B2SeS2 (111) surface (No. 9), from the bulk band edges by ML-r2SCAN+rVV10 → IP 5.85 eV